Estimates, from a fitted model

For each compound: ML-estimated point of fusion [K]; ML-estimated thermal conductivity [W/(m K)]; ML-estimated volume per atom [Å³ per atom]; ML-estimated coefficient of linear thermal expansion [10⁻⁶/K]
SrMn₃ | 1265, 3.4, 21.1, 19.6
CoP₂O₄ | 1013, 3.6, 12.78, 11.8
Zn₂O | 1158, 8, 14.00, 14.6
Pb₂Al₃K₄Br₅Cl₁₂ | 618, 0.42, 30.3, 28.7
Y₂Fe₂Al | 1277, 4.7, 19.58, 12.8
Al₄Li₆Sr₅Ge₃S₂₀ | 1323, 1.5, 21.3, 13.5
CaSe₄ | 811, 1.1, 26.6, 18.2
FeY | 1405, 11, 20.6, 12.8
Cd₃Eu₅ | 924, 6.5, 35.7, 25.4
PdY | 1695, 48, 21.6, 15.1
Rb2Y2Al2Hg3Se10 | 1195, 0.44, 28.1, 15.2
ErNa₃I₆ (Fm3̄m) | 846, 0.57, 38.7, 36.1
Bi₃AgCaSe₆ | 1108, 0.53, 27.1, 16.4
Re₃Co₃Nd₄O₁₅ | 1808, 3.0, 12.17, 8.9
HI₃Sr₂ | 992, 1.1, 32.9, 31.0
Sn₄TeI₆ | 677, 0.46, 37.2, 26.6
Fe₃Lu | 1695, 15, 14.90, 11.5
RhRb₃Cl₆ | 835, 0.71, 30.1, 37.8
RbMgBr3 (P63/mmc) | 814, 0.71, 30.9, 34.0
La₃Na₁₀Cl₁₉ | 847, 1.0, 25.9, 31.2
Sn₀.₂In₀.₈Bi₂Te₄ | 841, 0.61, 32.8, 18.1
OsSi₄ | 1597, 14, 14.64, 7.8
Rh₂Er₂Ge | 1655, 15, 19.04, 10.9
SnF₃ | 695, 1.8, 16.64, 15.9
CdLi₂O₂ (Cm) | 1465, 5.8, 10.40, 17.5
HgH₂Cl₄ | 324, 0.68, 21.6, 31.0
ZrIn₂GeS₆ | 1192, 1.0, 22.5, 11.3
Br₆Cs₀.₈Rb₁.₂Te (Fm3̄m) | 941, 0.41, 35.7, 40.5
NiGa₂ (P4/mmm) | 1042, 70, 14.86, 14.2
Eu₅H₃ | 954, 1.8, 26.4, 26.3
Y₂Se₃ | 1883, 2.6, 27.8, 10.0
Rh3Ge | 1650, 12, 13.79, 10.7